Estimates for ideal, clean interfaces

{"formula": "Cr(110) on Mo2B(101) (CuAl2 structure)", "xc": "surrogate r2SCAN+rVV10", "remark": "this method has passed no lab check, and failed one on pairs that react", "separation work [J m⁻²]": 4.3}
{"formula": "Fd-3m Bi2Ru2O7(100)/R-3m BaSiF6(10-10)", "xc": "surrogate r2SCAN+rVV10", "remark": "this method failed a lab check: work of separation", "ideal work of separation (W_sep) [J m⁻²]": 0.6}
{"formula": "Im-3m W(100)/Fm-3m SrTe(100)", "xc": "surrogate r2SCAN+rVV10", "remark": "this method failed a lab check: work of separation", "ideal work of separation (W_sep) [J m⁻²]": 1.4}
{"formula": "P42/n Zr3Si(100) on Fm-3m Co(100)", "xc": "surrogate r2SCAN+rVV10", "ideal work of separation (W_sep) [J m⁻²]": 4.1}
{"formula": "I41/a AgTcO4(112)/Fm-3m MgO(100)", "xc": "surrogate r2SCAN+rVV10", "ideal work of separation (W_sep) [J m⁻²]": 0.6}
{"formula": "Pm-3m FeRh(110)/Imma Zn2SnO4(010) [spinel (110)]", "xc": "surrogate r2SCAN+rVV10", "remark": "this method failed a lab check: work of separation", "ideal work of separation (W_sep) [J m⁻²]": 3.7}
{"formula": "Pnma CaTiO3(010)/C2221 Y3TaO7(010)", "xc": "surrogate r2SCAN+rVV10", "ideal work of separation (W_sep) [J m⁻²]": 1.4}
{"formula": "Pbam Ru5Si3(110)/Pnma ZrGe(110)", "xc": "surrogate r2SCAN+rVV10", "ideal work of separation (W_sep) [J m⁻²]": 3.6}
{"formula": "I41/a SrAu2O4(110)/Cc Cu2GeSe3(010)", "xc": "surrogate r2SCAN+rVV10", "ideal work of separation (W_sep) [J m⁻²]": 1.6}
{"formula": "R-3m PdCoO2(0001)/F-43m SiC(110)", "xc": "surrogate r2SCAN+rVV10", "remark": "this method failed a lab check: work of separation", "ideal work of separation (W_sep) [J m⁻²]": 4.7}
{"formula": "P63/mmc Zn(0001)/Pnma SrCaGe(100)", "xc": "surrogate r2SCAN+rVV10", "remark": "this method failed a lab check: work of separation", "ideal work of separation (W_sep) [J m⁻²]": 1.1}
{"formula": "Fm-3m Ca(111) on F-43m BAs(111)B", "xc": "surrogate r2SCAN+rVV10", "remark": "this method failed a lab check: work of separation", "ideal work of separation (W_sep) [J m⁻²]": 2.1}